Estimates, from a fitted model

Each compound, then its ML-estimated Debye temperature [K]
Sc₀.₀₁₄₈Mn₀.₉₈Al₀.₀₂₅₂Fe₀.₀₁Sn₀.₉₇B₂O₆ 572
MgO₂Si₂ 633
AlV₃O₉ 447
BaGa2O4 (Pnma) 359
NdAs₂Pd₂ 259
EuRhGe₂.₉₇Sb₀.₀₃ 255
Dy₃C₄Pt₇ 261
Ta0.96Hf0.04 (Im-3m) 257
SiTaO₄ 595
La₂Si₃Pd₃ 295
NaFeSe₂ 193
Ba₀.₉La₀.₁GaGe 260
La₀.₁SmAs₁.₉Rh₁.₈ 295
LaAg0.72Au0.28Sb2 (P4/nmm) 245
ORhP 529
Fe₀.₉Co₀.₁B 710
Si₃Mo₄Pt 395
CuIr2Te3.86S0.14 (P-3m1) 158
CaPt₁₃ 243
Y₃MoO₇ 494
La₂Zn₁₅Pd₂ 315
PdSe₃Ti 202
La₃Rh₄Al₁₃ 403
AgMn₂ 318
Ca2TeNiO6 489
Ca₂Bi₂Ni(SeO)₂ 197
GdFeGe₃ (I4mm, No. 107) 304
GaGeRu₂ 415
GdNiGe₅ 310
Mn₃CuP₂ (Pnma, No. 62) 412
V₇Pt (I4/mmm, No. 139) 414
Tm₃Al₅O₁₂ (thulium aluminum garnet) 636